Machine-learning estimates, not calculations

{"formula": "h-BN", "sg": "P6₃/mmc, no. 194", "case": "Fe–vacancy complex (Feᵢ–V_N)", "xc": "estimated HSE06", "E_bind (isolated defects minus complex) for (V_N-Feᵢ)²⁺ formed from V_N⁺ + Feᵢ⁺ [eV]": 0.16}
{"formula": "SnO2", "sg": "P42/mnm", "case": "I migration by the vacancy mechanism, rutile, on O's site, paired with a vacancy of O, charge +3", "xc": "ML-predicted HSE06", "migration barrier [eV]": 2.5}
{"formula": "GaAs", "case": "Nb–Cu complex (NbGa–CuGa)", "xc": "ML-estimated HSE06", "E_bind (isolated defects minus complex) for (Cu_Ga-Nb_Ga)⁰ formed from Cu_Ga⁻ + Nb_Ga⁺ [eV]": 1}
{"formula": "ordered Hf₀.₅Zr₀.₅O₂", "sg": "Pc, no. 7", "case": "Sc–B complex (ScZr–BHf), an ordered alloy", "xc": "ML-HSE06", "remark": "shallow levels aren't counted", "ε(2-/3-) − Ev [eV]": 5.37}
{"formula": "AlN", "case": "N–Li complex (Nᵢ–Li_Al)", "xc": "surrogate HSE06", "remark": "shallow levels aren't counted", "ε(3+/2+) − Ev [eV]": 0.12}
{"formula": "InGaZnO₄", "sg": "P2/m, no. 10", "case": "Cr–Hf complex (Crᵢ–Hf_In), an ordered alloy", "xc": "surrogate HSE06", "E_bind (isolated defects minus complex) for neutral defects [eV]": 0.21}
{"formula": "α-Al₂O₃", "case": "Si–Na complex (SiAl–NaAl)", "xc": "surrogate HSE06", "E_bind (isolated defects minus complex) for p-type limit, EF = Ev [eV]": -0.12}
{"formula": "monoclinic ZrO₂", "sg": "P2₁/c, no. 14", "case": "Mn–Ta complex (Mnᵢ–Ta_Zr)", "xc": "estimated HSE06", "E_bind (isolated defects minus complex) for (Ta_Zr-Mnᵢ)⁻ formed from Ta_Zr⁰ + Mnᵢ⁻ [eV]": 0.35}